Learned estimates of DFT results (not first-principles results)

When the (120) surface of ClF5 (I4) is calculated with ML-DFT-r2SCAN, the valence band maximum below the vacuum level is 9.51 eV.

When RuZn$_3$/InAlP$_2$(001) is calculated with ML-DFT-r2SCAN, the interfacial energy σ is 0.75 J/m^2.

When Pnnm FeSe2(010) on I-42d ZnGeAs2(101), fit 2 is calculated with ML-r2SCAN+rVV10 with HSE06 band edges, the valence band lineup (film measured from the substrate) is -0.28 eV.

We ran ML-r2SCAN and r2SCAN+rVV10 on RbSbS$_2$ (C2/c, monoclinic) and found that its static dielectric constant κ is 12.0.

We ran ML-r2SCAN with HSE06 band edges on a missing Ti atom in Pb$_3$ZrTi$_2$O$_9$ (Cm, monoclinic) (remark: further charges may be stable) and found that its (0/+) level relative to the valence band maximum is 0.32 eV.

We ran ML-r2SCAN+U on the (110) surface of NiV2O6 (Pbcn) (from the bulk band edges) and found that its valence band maximum below the vacuum level is 8.39 eV.

We ran ML-DFT-r2SCAN on La$_2$Pt$_2$Mn$_3$ (Pmma, orthorhombic) and found that its bare plasma frequency ω$_{pl}$ is 1.95 eV.

When amorphous P75Fe25 oxide is calculated with ML-r2SCAN+rVV10 (remark: a learned potential made the glass), the formation energy E$_f$ is -2.30 eV atom⁻¹.